Compound; Symmetry; Functional; Predicted bandgap energy [eV]
SiSbBi; Pm; ML-HSE06; 0.00
K3Li3Hf2TiTe9; #62; ML-HSE06; 1.31
MgSn3Sb4I16; #63; ML-HSE06; 1.77
PbEuBr4; #89; ML-HSE06; 2.65
Zn2Hg3B10S20; P63/m; ML-HSE06+D3; 2.85
Mg15MnS16; #229; ML-HSE06; 3.59
ordered PbTe0.75S0.25; #166; ML-HSE06; 0.78
Bi2Ge4S7; #8; ML-HSE06; 0.91
ordered GaSb0.5As0.5; #122; ML-HSE06; 1.08
Nb4Hf5Ge5; I-4; ML-HSE06; 0.00
Li2Co3Si3O10; C2/c; ML-HSE06; 4.37
CsBaCaAs3O10; #1; ML-HSE06; 5.54